Rough figures, taken from calculations and perturbed at random.

For Mo diffusing interstitially in bulk 2H-WSe₂ (singly positive, unpaired electrons: 5), the Em in the (0 0 1) plane expected from approximate DFT (r2SCAN) is 0.8 eV.
Question: For Se migration by the vacancy mechanism in WS2 (P63/mmc, bulk 2H, on S's site, paired with a vacancy of S, charge 0) (remark: At the highest saddle the closed shell isn't the lowest electronic state; If the spin changes on the way, to 2 unpaired electrons, the barrier in r2SCAN could be as low as 3.18 eV; If the spin changes on the way, to 2 unpaired electrons, the barrier in HSE06 could be as low as 3.23 eV), what is the Em in the (0 0 1) plane in approximate DFT (r2SCAN)? Answer: 2.86 eV.
The approximate hybrid DFT (HSE06) functional places the migration barrier along [0 1 0] for Sn migration by the interstitial mechanism in InGaZnO4 (P2/m, ordered crystalline, charge +2) (remark: r2SCAN's barrier changed by -0.48 eV from the smaller supercell to the larger, so it may not be converged in the cell's size; In r2SCAN a form with the displaced host atom further from the guest, or the host further rearranged, lies up to 0.3 eV below the lowest compact form) at 1.9 eV.
Approximate hybrid DFT (HSE06) | Br diffusing interstitially in bixbyite In₂O₃ (singly negative) (remark: In r2SCAN a form with the displaced host atom further from the guest, or the host further rearranged, lies up to 0.3 eV below the lowest compact form) | migration barrier for 3D percolation | about 2.0 eV
Within the approximate DFT (r2SCAN) approximation, the migration barrier for 3D percolation for diffusion of Si-site N via Si vacancies in 3C-SiC (singly negative, unpaired electrons: 2) takes the value about 6.6 eV.
According to approximate DFT (r2SCAN), the migration barrier for 3D percolation for diffusion of Ag-site W via Ag vacancies in fcc Ag (remark: The lowest form has the vacancy as far from the guest as the definition allows, so they may repel, and be kept together only by the definition) equals 1.3 eV.
The approximate DFT (r2SCAN) prediction for the migration barrier for 3D percolation of diffusion of B-site Ge via B vacancies in zinc blende BAs (doubly negative) is about 4.0 eV.
This section concerns Ga diffusing interstitially in rhombohedral LiTaO₃ (triply positive), whose Em in the (0 0 1) plane in approximate hybrid DFT (HSE06) is about 2.58 eV.
For Ar diffusing interstitially in cuprite Cu₂O (net charge 0), approximate DFT (r2SCAN) gives the migration barrier for 3D percolation as 0.0 eV.
Here the migration barrier along [0 1 0] for diffusion of Al-site Sc via Al vacancies in θ-Al₂O₃ (triply negative) is given by approximate hybrid DFT (HSE06) as about 2.43 eV.
In this work, the Em in the (0 0 1) plane for K migration by the interstitial mechanism in YOF (R-3m, rhombohedral, charge +1) at the approximate hybrid DFT (HSE06) level is 2.51 eV.
For the migration barrier along [0 0 1] of Ti migration by the vacancy mechanism in ZrO2 (P21/c, monoclinic, on Zr's site, paired with a vacancy of Zr, charge -4), approximate DFT (r2SCAN) yields about 1.9 eV.
Turning to Ge diffusing interstitially in garnet Y₃Al₅O₁₂ (doubly positive), the approximate DFT (r2SCAN) migration barrier along [1 1 1̄] amounts to about 0.6 eV.
With the approximate hybrid DFT (HSE06) functional, the migration barrier along [0 1 0] for diffusion of O-site C via O vacancies in monoclinic ZrO₂ (net charge 0) works out to about 2.83 eV.
The entry for diffusion of Be-site Na via Be vacancies in wurtzite BeO (triply negative) (remark: The guest and the vacancy have formal charges of one sign, so they may repel, and be kept together only by the definition) records the approximate DFT (r2SCAN) Em in the (0 0 1) plane as about 1.57 eV.
Result for diffusion of Y-site Hf via Y vacancies in bixbyite Y₂O₃ (doubly negative), approximate DFT (r2SCAN) level, migration barrier for 3D percolation: about 3.1 eV.
